platinum dioxide in Cmce, no. 64, (Pt_O + O_Pt) defect complex, charge: 0 / ML-r²SCAN / energy to exchange two nearby atoms: 7.0 eV